Estimated by a model fitted to DFT

{"compound": "Ti3B4(001)/Ni3P(110)", "method": "ML-predicted r²SCAN+rVV10", "work of separation [J/m²]": 3.6}
{"compound": "MgMoN2(10-10)/LiNbO2(0001)", "method": "ML-predicted r²SCAN+rVV10", "work of separation [J/m²]": 1.1}
{"compound": "Fd-3m ZrMo2(100) on Fm-3m Pd(111)", "method": "ML-predicted r²SCAN+rVV10", "work of separation [J/m²]": 5}
{"compound": "F-43m ZnS(111)A on I4/mmm Bi2O2Se(101)", "method": "ML-predicted r²SCAN+rVV10", "work of separation [J/m²]": 0.6}
{"compound": "YbIn(100)/CaO(100)", "method": "ML-predicted r²SCAN+rVV10", "remark": "this method failed a lab check: work of separation", "work of separation [J/m²]": 0.8}
{"compound": "Fd-3m ZrMo2(110) on Pm-3m LaAlO3(110)", "method": "ML-predicted r²SCAN+rVV10", "remark": "this method failed a lab check: work of separation", "work of separation [J/m²]": 2.5}
{"compound": "Pm-3m ZrIr3(100) on Fd-3m LaPt2(110)", "method": "ML-predicted r²SCAN+rVV10", "work of separation [J/m²]": 3.7}
{"compound": "Pt3Sn(111)/Al-terminated Nb2AlC(0001) interface", "method": "ML-predicted r²SCAN+rVV10", "remark": "this method has passed no lab check, and failed one on pairs that react", "work of separation [J/m²]": 4}
{"compound": "I4/mmm Gd2BiO2(101) on Fm-3m Ca(110)", "method": "ML-predicted r²SCAN+rVV10", "work of separation [J/m²]": 1.8}
{"compound": "SmRh(111)/BaSnO3(100)", "method": "ML-predicted r²SCAN+rVV10", "remark": "this method failed a lab check: work of separation", "work of separation [J/m²]": 3.2}
{"compound": "Ni3Sn4(001)/CaSe(100)", "method": "ML-predicted r²SCAN+rVV10", "remark": "this method failed a lab check: work of separation", "work of separation [J/m²]": 0.7}
{"compound": "Dy(10-10)/RbErO2(0001)", "method": "ML-predicted r²SCAN+rVV10", "remark": "this method failed a lab check: work of separation", "work of separation [J/m²]": 0.3}
{"compound": "VB2(10-12)/Gd2BiO2(001)", "method": "ML-predicted r²SCAN+rVV10", "work of separation [J/m²]": 2.7}
{"compound": "C2/m CoGe(110) on P63/mmc Cd(10-11)", "method": "ML-predicted r²SCAN+rVV10", "work of separation [J/m²]": 2.2}
{"compound": "Pnma CoB(001) on P6/mmm YCu5(10-10)", "method": "ML-predicted r²SCAN+rVV10", "work of separation [J/m²]": 3.8}
{"compound": "TeO2(110)/NaHoS2(0001)", "method": "ML-predicted r²SCAN+rVV10", "work of separation [J/m²]": 0.9}
{"compound": "Mg(0001)/RhSi(110) interface", "method": "ML-predicted r²SCAN+rVV10", "remark": "this method has passed no lab check, and failed one on pairs that react", "work of separation [J/m²]": 2}
{"compound": "TiB2(10-12)/BaB2O4(11-20)", "method": "ML-predicted r²SCAN+rVV10", "remark": "this method failed a lab check: work of separation", "work of separation [J/m²]": 1.3}
{"compound": "Fm-3m Al(111) on P21/m ZrTe3(001)", "method": "ML-predicted r²SCAN+rVV10", "work of separation [J/m²]": 0.7}
{"compound": "Ta4AlC3(0001)/ScPt3(111)", "method": "ML-predicted r²SCAN+rVV10", "work of separation [J/m²]": 4.9}
{"compound": "P6/mmm SrPd5(0001) on R-3c Zr3O(0001)", "method": "ML-predicted r²SCAN+rVV10", "work of separation [J/m²]": 4.8}
{"compound": "BaNb4O6(001)/Ca4Bi2O(001)", "method": "ML-predicted r²SCAN+rVV10", "remark": "this method failed a lab check: work of separation", "work of separation [J/m²]": 0.9}
{"compound": "TaIrTe4(001)/RbNdS2(0001)", "method": "ML-predicted r²SCAN+rVV10", "remark": "this method failed a lab check: work of separation", "work of separation [J/m²]": 0.3}
{"compound": "PrCd(110)/TaSi2(10-10)", "method": "ML-predicted r²SCAN+rVV10", "work of separation [J/m²]": 2.7}